# Learned estimates of DFT results for known or invented materials (not first-principles results)

| compound | symmetry | method | density [g/cm^3] |
|---|---|---|---|
| Cs2NaWCl6 | Fm-3m | ML-r2SCAN+U+rVV10 | 4.11 |